Estimated by a model fitted to DFT

{"formula": "TiGe2 (111) [Fddd] on TaON (100) [P21/c]", "xc": "estimated r²SCAN+rVV10", "remark": "this method failed a lab check: work of separation", "work of interfacial separation [J/m²]": 1.46}
{"formula": "NbPd3 (101) [I4/mmm] on KNdS2 (0001) [R-3m]", "xc": "estimated r²SCAN+rVV10", "remark": "this method failed a lab check: work of separation", "work of interfacial separation [J/m²]": 0.65}
{"formula": "RuB2 (001) [Pmmn] on FeAs2 (101) [Pnnm]", "xc": "estimated r²SCAN+rVV10", "remark": "this method failed a lab check: work of separation", "work of interfacial separation [J/m²]": 2.67}
{"formula": "P-6m2 NbN(10-10) on P63/mmc LaSeF(10-14)", "xc": "estimated r²SCAN+rVV10", "remark": "this method failed a lab check: work of separation", "work of interfacial separation [J/m²]": 0.94}